Surrogate-model predictions for possibly hypothetical materials (not calculations).

Formula, Space group, Functional, Result
Ni2Sn3O8, "C2/m, no. 12", ML-r²SCAN, hole Fröhlich coupling constant 4.2
Mg2RhAg, "P63/mmc, no. 194", ML-r²SCAN, interband ε_2 at 1 eV 23.1